ML-r2SCAN+rVV10 with HSE06 band edges gives cubic La2Hf2O7 (110) with a cubic ZrB12 (100) overlayer (remark: this method failed a lab check) an n-type Schottky barrier height of 2.06 eV.

ML-DFT (r2SCAN) predicts that Y3NbPt12 (space group P4/mmm, no. 123) has a resistivity ρ at 300 K of 17.2 micro-ohm cm.

ML-DFT (r2SCAN) gives Hf3In7Bi4S5 (space group P4, no. 75) a predicted energy gap of 0.00 eV.

ML-r2SCAN+rVV10 gives the RhSi (110) (FeSi type)/Sc (0001) interface (remark: this method failed a lab check) a work of separation of 3.78 J m⁻².